Estimates for ideal, clean interfaces

Q: What does ML-estimated r2SCAN+rVV10 give for NbAs₂(001) [C2/m]/WC(101̄0) [P6̄m2]?
A: The W_sep is 3.48 J/m^2.

Task: estimate the ML-estimated r2SCAN+rVV10 result for YMg(110) [Pm3̄m]/Ag₃Sn(100) [Pmmn].
Answer: W_sep 2.19 J/m^2

Task: estimate the ML-estimated r2SCAN+rVV10 result for CoGa₃(111) [P4₂/mnm]/PbI₂(0001) [P6₃mc] [4H polytype] (remark: this method failed a lab check: work of separation).
Answer: W_sep 0.38 J/m^2

Task: estimate the ML-estimated r2SCAN+rVV10 result for Be(101̄0) [P6₃/mmc]/TiSi₂(001) [Cmcm].
Answer: W_sep 2.62 J/m^2

Q: What does ML-estimated r2SCAN+rVV10 give for Pd₅B₂(100) [C2/c]/SiGe(110) [F4̄3m] (remark: this method failed a lab check: work of separation)?
A: The W_sep is 2.77 J/m^2.

Q: What does ML-estimated r2SCAN+rVV10 give for FeSn(0001) [P6/mmm]/V₅Si₃(101) [I4/mcm]?
A: The W_sep is 3.95 J/m^2.

Task: estimate the ML-estimated r2SCAN+rVV10 result for Zn(0001) [P6₃/mmc]/TaB₂(101̄2) [P6/mmm].
Answer: W_sep 2.75 J/m^2

Q: What does ML-estimated r2SCAN+rVV10 give for I4/m Ti5Se4(100) on C2/m Nb2Se(100)?
A: The W_sep is 1.66 J/m^2.

Task: estimate the ML-estimated r2SCAN+rVV10 result for YSi₂(001) [I4₁/amd]/Ba₂NF(101̄4) [R3̄m] (remark: this method failed a lab check: work of separation).
Answer: W_sep 1.63 J/m^2

Q: What does ML-estimated r2SCAN+rVV10 give for Pd₂Si(101̄0) [P6̄2m]/YVO₄(100) [I4₁/amd] (remark: this method failed a lab check: work of separation)?
A: The W_sep is 0.96 J/m^2.

Task: estimate the ML-estimated r2SCAN+rVV10 result for TlBiS₂(101̄4) [R3̄m]/Ga₂O₃(100) [C2/m].
Answer: W_sep 0.56 J/m^2

Q: What does ML-estimated r2SCAN+rVV10 give for NbRu(111) [P4/mmm]/PtCoO₂(011̄2) [R3̄m]?
A: The W_sep is 3.26 J/m^2.

Task: estimate the ML-estimated r2SCAN+rVV10 result for MoP(101̄1) [P6̄m2]/ScPdSb(110) [F4̄3m] (remark: this method failed a lab check: work of separation).
Answer: W_sep 2.58 J/m^2

Task: estimate the ML-estimated r2SCAN+rVV10 result for Cmce KO(110) on I41/amd ThSiO4(100).
Answer: W_sep 1.23 J/m^2

Task: estimate the ML-estimated r2SCAN+rVV10 result for AlB₂(101̄2) [P6/mmm]/TiC(100) [Fm3̄m].
Answer: W_sep 3.17 J/m^2

Q: What does ML-estimated r2SCAN+rVV10 give for LaSn₃(100) [Pm3̄m]/SrY₂O₄(001) [Pnma] (remark: this method failed a lab check: work of separation)?
A: The W_sep is 1.18 J/m^2.

Q: What does ML-estimated r2SCAN+rVV10 give for CuTe(001) [Pmmn]/NdTe(100) [Fm3̄m]?
A: The W_sep is 0.81 J/m^2.

Task: estimate the ML-estimated r2SCAN+rVV10 result for V(110) on C(111) (diamond structure) (remark: this method failed its lab check).
Answer: W_sep 3.45 J/m^2

Task: estimate the ML-estimated r2SCAN+rVV10 result for K₃AuO(110) [Pm3̄m]/RuSb₂(110) [Pnnm].
Answer: W_sep 0.86 J/m^2

Q: What does ML-estimated r2SCAN+rVV10 give for Dy(101̄0) [P6₃/mmc]/PdGe(101) [Pnma]?
A: The W_sep is 3.16 J/m^2.

Q: What does ML-estimated r2SCAN+rVV10 give for KTbS₂(0001) [R3̄m]/AgCuS(100) [Cmcm]?
A: The W_sep is 0.45 J/m^2.

Task: estimate the ML-estimated r2SCAN+rVV10 result for the Pd(111)/SiC(101̄0) (4H type) interface (remark: this method failed its lab check).
Answer: W_sep 3.56 J/m^2

Task: estimate the ML-estimated r2SCAN+rVV10 result for W₂C(010) [Pbcn]/PtSb(101̄0) [P6₃/mmc].
Answer: W_sep 2.55 J/m^2

Task: estimate the ML-estimated r2SCAN+rVV10 result for the AgMg(110)/tugarinovite-structured MoO₂(1̄01) interface (remark: this method has passed no lab check, and failed one on pairs that react).
Answer: W_sep 1.76 J/m^2